Machine-learning estimates for real and hypothetical materials.

Task: estimate the ML-hybrid DFT (HSE06) result for Ra2Gd(CO3)2F3 (Pbcn).
Answer: predicted band gap 7.09 eV

Q: What does ML-hybrid DFT (HSE06) give for Sm₄Y₁₇RuO₄₁ (P2₁/c, no. 14) (remark: 4f levels left out)?
A: The predicted band gap is 2.20 eV.

Q: What does ML-HSE06+D3 give for CuHf2NH5I (P-1)?
A: The predicted band gap is 1.54 eV.

Q: What does ML-hybrid DFT (HSE06) give for Zn₂In₂AsPSe₂ (Pca2₁, no. 29)?
A: The predicted band gap is 1.43 eV.

Task: estimate the ML-hybrid DFT (HSE06) result for ZrSi₂Ge₄O₁₃ (Pmm2, no. 25).
Answer: predicted band gap 4.33 eV

Q: What does ML-hybrid DFT (HSE06) give for C₁₂H₈Cl₂Ag₂O₄S (P1̄, no. 2)?
A: The predicted band gap is 3.67 eV.

Task: estimate the ML-hybrid DFT (HSE06) result for ordered Ba₀.₄Ca₀.₆LaSb (P4/nmm, no. 129).
Answer: predicted band gap 0.00 eV

Q: What does ML-hybrid DFT (HSE06) give for Sr₅BeNb₃₆O₉₆ (Pm, no. 6)?
A: The predicted band gap is 3.69 eV.

Q: What does ML-hybrid DFT (HSE06) give for ScGaWO6 (P-31c)?
A: The predicted band gap is 4.12 eV.

Task: estimate the ML-hybrid DFT (HSE06) result for Hf₂Sc₂Co₂Sb₃Te₇ (P6̄2m, no. 189).
Answer: predicted band gap 0.00 eV

Q: What does ML-DD-r²SCANH with spin-orbit coupling give for LiPaUO₆ (P321, no. 150)?
A: The predicted band gap is 4.15 eV.

Task: estimate the ML-hybrid DFT (HSE06) result for Ru(SCN)₂ (C2/m, no. 12).
Answer: predicted band gap 2.52 eV

Q: What does ML-G0W0 with spin-orbit coupling give for La₂O₃ (lanthanum(III) oxide) (P6₃mc, no. 186)?
A: The predicted band gap is 5.47 eV.

Task: estimate the ML-hybrid DFT (HSE06) result for Ga₂Si₂O₇ (P1̄, no. 2).
Answer: predicted band gap 5.77 eV

Q: What does ML-hybrid DFT (HSE06) give for CaCuV2O7 (Pnma)?
A: The predicted band gap is 3.70 eV.

Q: What does ML-hybrid DFT (HSE06) give for BeMg₂SnP₂Te₂ (P4̄m2, no. 115)?
A: The predicted band gap is 1.35 eV.

Q: What does an ML model of an optimally tuned hybrid with spin-orbit coupling give for SrTl₂Se₄ (Cccm, no. 66)?
A: The predicted band gap is 1.65 eV.

Task: estimate the ML-hybrid DFT (HSE06) result for Rb6Al6Bi10O27 (P1).
Answer: predicted band gap 3.88 eV

Task: estimate the ML-hybrid DFT (HSE06) result for BaScPuO₆ (P3̄1c, no. 163).
Answer: predicted band gap 3.33 eV

Task: estimate the ML-hybrid DFT (HSE06) result for C₁₇H₁₅ClO (P1̄, no. 2).
Answer: predicted band gap 3.69 eV

Task: estimate the ML-hybrid DFT (HSE06) result for KBr₂ (C2/m, no. 12).
Answer: predicted band gap 2.90 eV

Task: estimate the ML-hybrid DFT (HSE06) result for Cl₆Ge₂Cu (P6̄2m, no. 189).
Answer: predicted band gap 1.15 eV

Q: What does ML-hybrid DFT (HSE06) give for CsK2PtO2 (Pnnm)?
A: The predicted band gap is 1.64 eV.

Task: estimate the ML-hybrid DFT (HSE06) result for Ti₃AlVSnN₂ (C2/m, no. 12).
Answer: predicted band gap 0.00 eV